Machine-learning estimates, not calculations

crystal  symmetry  case  functional  remark  result
hexagonal La2O3  P-3m1  Ge_La substitution next to a Cu interstitial  ML-HSE06  -  binding energy (positive if they attract) (Fermi level at mid-gap) 0.59 eV
wurtzite AlN  P63mc  nearest-neighbour pair of I at a site normally held by N and the Ba-on-Al substitution  ML-predicted HSE06  -  binding energy for Ba_Al(-1) + I_N(+2) → Ba_Al–I_N(+1) 1.69 eV
diamond (C)  -  P on C's site next to interstitial Be  ML-HSE06  shallow levels aren't counted  ε(-1/-2) referenced to the valence band edge 5.29 eV
diamond-cubic Ge  Fd-3m  extra N atom between lattice sites immediately neighbouring a single O interstitial  ML-HSE06  -  binding energy for all-neutral constituents 1.01 eV
Al2O3  C2/m  C migration by the interstitial mechanism, θ-phase, charge +4  ML-estimated r2SCAN  -  migration enthalpy 1.67 eV
baddeleyite (ZrO2)  -  Cl on the O site beside substitutional As on the O sublattice  ML-HSE06  -  equilibrium binding energy at the conduction band's bottom 0.54 eV
wurtzite GaN  P63mc  single Hf atom replacing Ga in the first coordination shell of an interstitial Na atom  ML-HSE06  -  binding energy of the pair in charge state +2 -0.38 eV
rock-salt MgO  -  Co_i-H_i complex  estimated HSE06  -  binding energy of the +2 complex 0.01 eV
zinc-blende GaAs  -  extra, interstitial Li atom beside a Co interstitial  estimated HSE06  -  binding energy with the Fermi level at mid-gap -0.23 eV
c-BN  -  Ga substituting for B adjacent to Cl occupying one N site  estimated HSE06  shallow levels aren't counted  (0/-1) level measured from the valence band maximum 5.62 eV
β-Si3N4  -  Zr_Si substitution beside a C_N substitution  ML-HSE06  -  reaction energy gain for C_N(-1) + Zr_Si(0) → C_N–Zr_Si(-1) -0.25 eV
hafnon (HfSiO4)  -  one Mg atom in place of a host Si atom with Be occupying one Si site as its nearest neighbour  estimated HSE06  -  binding energy (positive if they attract) (between neutral defects) 1.72 eV